Machine-learning estimates, not calculations

Crystal & Theory & Remark & Work of separation [J/m^2] \\
\hline
CaSb2O6(11-20) [P-31m] covered by TeO3(10-11) [R-3c] & ML-predicted r2SCAN+rVV10 & - & 1.99 \\
ZnP2(001) [P43212] covered by Pt2Si(101) [I4/mmm] & ML-predicted r2SCAN+rVV10 & this method failed a lab check: work of separation & 1.53 \\
HfO2(100) [P42/nmc] covered by CaMoO4(112) [I41/a] & ML-predicted r2SCAN+rVV10 & - & 0.96 \\
RuS2(100) [Pa-3] covered by Tc(0001) [P63/mmc] & ML-predicted r2SCAN+rVV10 & this method failed a lab check: work of separation & 2.76 \\
ZnTiO3(10−14) with a Ba(110) overlayer & ML-predicted r2SCAN+rVV10 & this method failed a lab check: a work of adhesion's change between two substrates & 1.55 \\
Fm-3m Al(110) on P-3m1 SrZn2P2(0001) & ML-predicted r2SCAN+rVV10 & this method failed a lab check: work of separation & 0.97 \\
ScB2(11-20) [P6/mmm] covered by NdPt2(100) [Fd-3m] & ML-predicted r2SCAN+rVV10 & - & 3.65 \\
P6/mmm TiB2(0001) on P6/mmm TaB2(0001) & ML-predicted r2SCAN+rVV10 & - & 8.14 \\
Y(0001) on LiYF4(112) (scheelite structure) & ML-predicted r2SCAN+rVV10 & this method failed a lab check: a work of adhesion's change between two substrates & 0.88 \\
Pm-3m ZrRh3(111) on Pm-3m ScPt3(111) & ML-predicted r2SCAN+rVV10 & - & 4.94 \\
TaGe2(10-11) [P6222] covered by MgAg(110) [Pm-3m] & ML-predicted r2SCAN+rVV10 & - & 2.08 \\
CaCO3(0001) [R-3c] covered by In(101) [I4/mmm] & ML-predicted r2SCAN+rVV10 & this method failed a lab check: work of separation & 0.33 \\
P63/mmc Ta2AlC(0001) on Fm-3m Rb2Te(111) & ML-predicted r2SCAN+rVV10 & this method failed a lab check: work of separation & 0.99 \\
Li2Te(111) [Fm-3m] covered by SrPd2(111) [Fd-3m] & ML-predicted r2SCAN+rVV10 & this method failed a lab check: work of separation & 0.96 \\
GeO2(100) [P42/mnm] covered by TaN(100) [Fm-3m] & ML-predicted r2SCAN+rVV10 & this method failed a lab check: work of separation & 2.39 \\
P63/mmc InGaO3(10-12) on P-3m1 Pr2O3(0001) & ML-predicted r2SCAN+rVV10 & - & 1.62 \\